{"compound": "ordered PdTe0.25Se0.75", "space_group": "R3m", "method": "ML-r2SCAN", "imaginary dielectric function ε2 (interband only) at 1.5 eV": 24}